A fitted model's guesses for known or invented materials:

formula; symmetry; method; work function [eV]
Ra3B4Mo(10-10); P6_3/mmc, #194; ML-r2SCAN meta-GGA; 2.21
Hf4U3P8(0001); R-3m, #166; ML-r2SCAN meta-GGA; 4.79